| crystal | functional | remark | dens. [g/cm^3] |
|---|---|---|---|
| amorphous Sb21Ge63Se16 | ML-r²SCAN+rVV10 | a learned potential made the glass | 5.37 |
| SiMgOxNy glass (Si:Mg = 62:38, O:N = 31:69) | ML-r²SCAN+rVV10 | a learned potential made the glass | 2.93 |
| amorphous Ni68Sr32 oxynitride with 27% N | ML-r²SCAN+rVV10 | a learned potential made the glass | 5.14 |
| amorphous Zr40Hf31W29 oxide | ML-r²SCAN+rVV10 | a learned potential made the glass | 6.69 |